Estimates, from a fitted model

Columns: ML-estimated highest optical phonon frequency [cm-1]; ML-estimated total thermal conductivity [W/(m K)]
Li3AsCrO15: 1104 2.00
CCo3In: 615 13.5
Mo4O11.66H0.34: 1277 3.87
KTa(SiO3)3: 1161 2.52
Cu2NaZn(CN)6: 2126 2.09
K2PbBr6: 197 0.478
YErCuSn2O8: 737 2.80
TbYbO3: 615 3.38
LiTeCSb: 1111 3.17
Tl2PtS4: 375 1.38
K2Co(WO4)2: 962 1.99
CaNi3Zr4O12: 748 2.87
KN8: 2161 2.42
CrSbS4: 419 2.43
HoHfTaO6: 857 2.57
Pb0.96Ge0.04Se: 45.8 1.47
SrMg0.92Fe0.08SiO4: 984 2.33
Tb3Te2: 160 3.68
Ca6P2Pd2O5: 627 7.7
TiC0.9216Hf0.0384: 643 35.2
C2/c K0.98Ca0.02PtTl0.02Zn0.01O1.98: 679 2.72
LuC2W: 786 15.8
Ni3H4O5: 3337 7.7
Ga7Mo6O24: 833 5.7